Learned estimates of DFT results for materials that may not exist (not first-principles results):

CdGe2 (space group P42_12)
functional: ML-r²SCAN+rVV10
elastic shear modulus: 26.6 GPa

Na2PdPtGe (space group Imm2)
functional: ML-r²SCAN+rVV10
elastic shear modulus: 28.2 GPa